compound, symmetry, theory, hole mass [m_e]
orthorhombic K₂Sn(SH)₆, Cmc2₁, ML-r2SCAN+rVV10, 2.63
Pb3Bi2Se6, R-3m, ML-r2SCAN+rVV10, 0.34